Estimated by a model fitted to DFT

cubic YNiSb(110) on a tetragonal ZnSnSb₂(110) substrate by ML-estimated r2SCAN+rVV10 -> work of interfacial separation 1.8 J/m²
Ir(111) on YAlO3(100) (orthorhombic perovskite structure) by ML-estimated r2SCAN+rVV10 (remark: this method failed a lab check: a work of adhesion's change between two substrates) -> work of separation (WoS) 1.4 J/m²
orthorhombic YScO₃(100) on an orthorhombic NdScO₃(100) substrate by ML-estimated r2SCAN+rVV10 -> work of interfacial separation 3.1 J/m²
rhombohedral BaTiF₆(10-10) on a rhombohedral Ga₂O₃(01-12) substrate by ML-estimated r2SCAN+rVV10 -> work of interfacial separation 0.6 J/m²
Ni(111) on KMgF3(110) (cubic perovskite structure) by ML-estimated r2SCAN+rVV10 (remark: this method failed a lab check: a work of adhesion's change between two substrates) -> work of separation (WoS) 0.6 J/m²
4H-type SiC(10−10)–Ga(010) interface by ML-estimated r2SCAN+rVV10 (remark: this method failed its lab check) -> work of separation (WoS) 2.9 J/m²
monoclinic ScTaO₄(010) on a cubic BAs(110) substrate by ML-estimated r2SCAN+rVV10 -> work of interfacial separation 0.5 J/m²
WSi-terminated W₅Si₃(110)–Cr(110) interface by ML-estimated r2SCAN+rVV10 (remark: this method has passed no lab check, and failed one on pairs that react) -> work of separation (WoS) 4.6 J/m²
cubic HfIr₃(100) on an orthorhombic Sr₂PdO₃(001) substrate by ML-estimated r2SCAN+rVV10 (remark: this method failed a lab check: work of separation) -> work of interfacial separation 1.6 J/m²
hexagonal Nb₃Se₄(10-10) on a cubic Mo₃Si(100) substrate by ML-estimated r2SCAN+rVV10 -> work of interfacial separation 2.3 J/m²
Fd-3m NdPt2(100) on I4/mmm WSi2(001) by ML-estimated r2SCAN+rVV10 -> work of interfacial separation 3.5 J/m²
tetragonal Ir₃Si(001) on a cubic NbRh₃(100) substrate by ML-estimated r2SCAN+rVV10 -> work of interfacial separation 7.2 J/m²
rhombohedral Ni₃S₂(10-11) on a cubic TaIr₃(111) substrate by ML-estimated r2SCAN+rVV10 -> work of interfacial separation 2.7 J/m²
cubic AuZn(100) on a tetragonal AgAlS₂(110) substrate by ML-estimated r2SCAN+rVV10 (remark: this method failed a lab check: work of separation) -> work of interfacial separation 1.1 J/m²